Estimates, from a fitted model

Under ambient conditions, InSb₀.₄₇P₀.₅₃ has an ML-estimated band gap of 0.33 eV.